About these data: all values are estimated by a machine-learned model of the named method and are neither calculated nor measured. Some random noise has been added.

As for the Mo_i defect directly beside one Cu atom in an interstitial position in diamond (remark: all defects neutral), the defect-pair binding energy with ML-estimated HSE06 comes out at about 3.0 eV.
For the pair dissociation energy (energy needed to split the neutral pair into isolated neutral defects) of interstitial F and Mo occupying one W site on neighbouring sites in bulk 2H-WSe2, ML-estimated HSE06 yields 1.1 eV.
For the binding energy (separated minus paired, all defects neutral) for Sb at a site normally held by O in the first coordination shell of a single Ti atom replacing Si in zircon, ZrSiO4, the ML-estimated HSE06 value is about 0.3 eV.
Entry for Cl on the O sublattice adjacent to one Ti atom in an interstitial position in hexagonal La2O3: ML-estimated HSE06 neutral binding energy (referenced to the two isolated neutral defects, positive if pairing is favoured) = 0.1 eV.
Checked the ML-estimated HSE06 pair binding energy (energy of the isolated neutral defects minus that of the neutral pair) for Al at an interstitial site with interstitial Zn as its nearest neighbour in AlN (P63mc) and got -0.1 eV.
In ML-estimated HSE06, the pair binding energy (neutral charge states, negative if unbound) associated with a single Cu interstitial next to one Si atom in place of a host N atom in cubic BN is 3.8 eV.
Result for the S_As substitutional defect with a single H interstitial as its nearest neighbour in AlAs (F-43m), ML-estimated HSE06 level, binding energy (separated minus paired, all defects neutral): 0.9 eV.
ML-estimated HSE06 predicts the binding energy (neutral pair relative to its separate neutral parts, positive if bound) for In substituting for Y next to a vacant Y site in bixbyite Y2O3 to be about -0.1 eV.
